ordered Dy3AlZnSnTe0.5S7.5 (No. 160) was studied in ML-r²SCAN, where its hole mass equals 1.48 m_e.
A (010) slab of Cd7Ga2Hg8GeMo2O20 (No. 12) was studied in ML-GGA-PBEsol, where its work function equals 4.12 eV.
Y4CuGe8 (No. 25) was studied in ML-r²SCAN, where its shear modulus equals 53 GPa.
A (201) slab of TaZnCa2 (No. 129) was studied in ML-r²SCAN, where its work function equals 2.96 eV.
amorphous lanthanum yttrium niobium tantalum oxide (Y/(La+Y+Nb+Ta) = 0.26, Nb/(La+Y+Nb+Ta) = 0.24, Ta/(La+Y+Nb+Ta) = 0.16) was studied in ML-r²SCAN+rVV10 (remark: a learned potential made the glass), where its density equals 6.05 g/cm³.
Within ML-r²SCAN and r²SCAN+rVV10, SrAsAuSe2S (Cmcm) is found to have an electronic permittivity of 10.2.
Zr2Ge8Au9 (No. 226) was studied in ML-r²SCAN, where its estimated band gap equals 0.00 eV.
NiNb2O6 (No. 167) was studied in ML-HSE, where its estimated band gap equals 3.97 eV.
Within ML-r²SCAN, Ni3Sn12Bi8Ru3Au10 (I4/mcm) is found to have an estimated band gap of 0.00 eV.
Within ML-r²SCAN, the neutral point defect V_Cd in Pb2CdTeO6 (No. 15) (Cd-rich) is found to have a defect formation energy of 4.47 eV.
Within ML-r²SCAN, largely disordered La on amorphous SiO2 (remark: a learned potential made the glass) is found to have a unrelaxed work of separation of 3.40 J/m².
Within ML-HSE, Mg7NiO8 (No. 166) is found to have an electronic permittivity of 3.17.
Within an ML model of a learned potential, a-Te-S-Ge (21 at.% S and 18 at.% Ge, balance Te) is found to have a density of 4.79 g/cm³.
LaY2BiTe6 (No. 2) was studied in ML-HSE, where its electronic permittivity equals 9.4.
amorphous magnesium silicon zinc tin oxide (Si/(Mg+Si+Zn+Sn) = 0.35, Zn/(Mg+Si+Zn+Sn) = 0.13, Sn/(Mg+Si+Zn+Sn) = 0.07) was studied in ML-r²SCAN+rVV10 (remark: a learned potential made the glass), where its Young's modulus equals 104 GPa.
ScFeCoBi3 (No. 6) was studied in ML-r²SCAN, where its energy of formation equals -0.09 eV/atom.
Within ML-r²SCAN with hybrid band edges, the amorphous Al0.9Be0.1O1.24N0.14/GaN interface (remark: a learned potential made the glass; this method failed a lab check) is found to have an electron barrier of 2.41 eV.
Within ML-r²SCAN+rVV10, KC6O3NH2Cl2 (No. 2) is found to have a mean electron mass of 5.3 m_e.
SrMn2FeAsO8 (No. 62) was studied in ML-r²SCAN+U, where its bulk modulus equals 105 GPa.
Within an ML model of a learned potential, amorphous Se63La31Ti6 oxynitride with 30% N is found to have a density of 4.72 g/cm³.
V (110) on top of KCl (001) was studied in ML-r²SCAN+rVV10 (remark: this method failed a lab check), where its work of separation equals 0.46 J/m².
Within ML-r²SCAN with HSE06's shift, amorphous aluminum tantalum hafnium oxide (Ta/(Al+Ta+Hf) = 0.4, Hf/(Al+Ta+Hf) = 0.18) (remark: a learned potential made the glass; this method failed a lab check) is found to have an estimated Tauc gap of 4.92 eV.
ZrRuTe (No. 62) was studied in ML-r²SCAN, where its bulk modulus equals 154 GPa.
Within ML-r²SCAN+U, Mn4Re3F21 (Pnma) is found to have a bulk modulus of 38.9 GPa.